# Values estimated by a neural network for real and hypothetical materials (not first-principles results)

La$_{2}$Ni$_{2}$V (Immm)
functional: ML-r2SCAN
phonon free energy at 50 K: 21.0 meV per atom

HfAs2Se7 (Fddd)
functional: ML-r²SCAN+rVV10
elastic tensor component C$_{11}$: 43 GPa

Sc$_{7}$In$_{5}$ (C2/m)
functional: ML-r2SCAN
633 nm reflectance: 53.2 %

Ga$_{2}$Si$_{2}$Ag$_{2}$HgTe$_{4}$ (P$\bar{1}$)
functional: ML-r²SCANh
density: 5.89 g cm⁻³